All results below come from a machine-learned surrogate that estimates what the named method would give; none is a calculation or measurement. Some random noise has been added.

When Ge with the Cd-on-Ge substitution sitting right next to the N interstitial is treated with ML-estimated HSE06, the pair binding strength (energy by which the neutral pair lies below its separate neutral constituents) is 1.4 eV.
For an interstitial W atom paired with a substitutional Br atom at nearest-neighbour distance in germanium, the pair dissociation energy (energy needed to split the neutral pair into isolated neutral defects) expected from ML-estimated HSE06 is about 1.80 eV.
[ML-estimated HSE06] The pairwise binding energy for the first-neighbour pair formed by substitutional H on the Ge site and Co on the Ge sublattice in Ge (Fd-3m) (remark: all defects neutral) is about 1.3 eV.
The value we adopt for the ML-estimated HSE06 binding energy (energy released when two neutral defects form a neutral pair) of Zn substituting for Ge as a nearest neighbour of a substitutional O atom in germanium is 1.3 eV.
Based on ML-estimated HSE06, the interstitial binding energy (relative to the existing neutral cluster and a distant neutral interstitial, positive if bound) for interstitial Pt attached to a vacancy whose nearest neighbours include four N in Ge (Fd-3m) is estimated at 0.8 eV.
Q: What is the ML-estimated HSE06 defect-defect binding energy for the F_Ge substitutional defect adjacent to substitutional Sc on the Ge site in SiGe (remark: all defects neutral)? A: about 2.93 eV.
Method: ML-estimated HSE06; property: binding energy; structure: SiGe, ordered as zinc blende (the real alloy is random) containing one Cr atom in place of a host Ge atom and one Mn atom in an interstitial position as nearest neighbours (remark: all defects neutral); value: about 1.80 eV.
With ML-estimated HSE06, the overall cluster binding energy (all species neutral, positive when more stable than the fully separated parts) for the Ga3NV cluster in Si is 6.1 eV.
Method: ML-estimated HSE06; property: pair binding energy; structure: the nearest-neighbour pair of Pd occupying one Ge site and substitutional Zn on the Si site in SiGe, ordered as zinc blende (the real alloy is random) (remark: all defects neutral); value: 0.46 eV.
The value we adopt for the ML-estimated HSE06 binding energy (separated minus paired, all defects neutral) of one Cd atom in place of a host Si atom as a nearest neighbour of substitutional Zn in Si is 1.16 eV.
